Estimates for ideal, clean interfaces

1. Ag (110)/CsH (110) interface: estimated r2SCAN+rVV10 (remark: this method failed a lab check: work of separation) separation work 0.9 J/m^2
2. Pt<sub>2</sub>B (10-10)/NdZn (111) interface: estimated r2SCAN+rVV10 separation work 3.5 J/m^2